Estimates, from a fitted model

Columns: ML-estimated conductivity effective mass of electrons [m_e]; ML-estimated band gap [electron-volts]; ML-estimated Debye temperature Θ_D [K]
S1.29Pd0.71: 0.65, 0.71, 249
KB5.103Zn0.567: 0.74, 1.78, 766